Surrogate-model predictions for real and hypothetical materials (not first-principles results)

[ML-r²SCAN] cubic Te4Li8As3Bi (Pm-3m, #221): elastic modulus = 47 GPa
[ML-r²SCAN] rhombohedral Cr3In2Se2 (R-3m, #166): reflectance dip wavelength = 488 nm
[ML-r²SCAN+rVV10] Fm-3m PaN(100) on Pnnm CrB4(001): Φ(PaN) − Φ(CrB4) = -2.2 eV
[ML-r²SCAN] NpIn2Ge4Se5 (Pmmn): longitudinal wave velocity = 3.4 km s⁻¹
[ML-r²SCAN and PBEsol+U] monoclinic TeSnCr2S6 (P21/m, #11): intensity of the strongest infrared line = 615 km/mol
[ML-r²SCAN] tetragonal IrGe3Bi4 (P4/mmm, #123): cohesive energy = 3.3 eV/atom
[ML-GW (G₀W₀@r²SCAN)] Mg5SeS4 (R3m): estimated spin-orbit-corrected direct band-gap energy = 4.7 eV
[ML-r²SCAN+rVV10 shifted to the HSE06 gap] orthorhombic GaGeI3 (Cmcm, #63): ideal PCE at 0.5 μm absorber thickness (direct transitions only) = 15 %
[ML-r²SCAN] monoclinic CsAlF4·2H2O (C2/c, #15), at 300 K: off-diagonal contribution to lattice thermal conductivity in percent = 33
[ML-r²SCAN] TiHfCa metallic glass (atomic ratio Ti:Hf:Ca = 45:42:13) (remark: a learned potential made the glass): CN_avg = 12
[ML-r²SCAN] Ag2ZnSiS4 (Pmn21), (010) surface: estimated surface gap = 1.8 eV
[ML-r²SCAN] tetragonal SrGaCoSn2 (I-4m2, #119): reflectance dip wavelength = 552 nm
[ML-r²SCAN+rVV10] Hg2BrF (Cm): estimated minimum vertical gap between the valence and conduction bands = 2.6 eV
[ML-r²SCAN] orthorhombic Co5As (Pbca, #61): abs. cross section per particle volume (small sphere in water, 400–700 nm) = 14 μm²/μm³
[ML-r²SCAN] monoclinic SrLaC4 (Pc, #7): min. plasma freq. = 2.1 eV
[ML-r²SCAN] orthorhombic SnVMn14 (Cmmm, #65): cohesive energy with SOC = 3.3 eV/atom